Neither calculated nor measured, every value below is a machine-learned model's estimate of what the named method would find. Some random noise has been added.

We consider the Nb (110)-on-lithium niobate-type LiTaO₃ (101̄0) interface carrying Al at a dose of 1.2e15 cm^-2 (remark: this method failed a lab check: a work of adhesion's change between two substrates), for which the ML-r²SCAN+rVV10 relaxed separation work (lower of the values for leaving the impurity on the film or on the substrate) is about 1.6 J m-2.
The ML-DFT-HSE06 functional places the E_bind (energy cost of separating the pair) for neutral pair from neutral constituents for substitutional Be neighboring substitutional Hf in silicon at 1.25 eV.
For a single F interstitial at the boundary between Si (111) and a film of TaNi₂ (remark: an idealized interface), we find the ML-DFT-r2SCAN interface segregation energy to be -1.2 eV.
We report the ML-DFT-r2SCAN relaxed film-substrate work of separation for the Sn (100)/scheelite-type HfGeO₄ (001) stack with an amount of F equivalent to 0.40 ML between the layers (remark: not checked against measurements) as about 0.82 J m-2.
What does ML-DFT-HSE06 give for the binding energy (positive = bound) for neutral pair from neutral constituents of a nearest-neighbor F(i)–As(F) pair in cubic CaF2? about 3.5 eV.
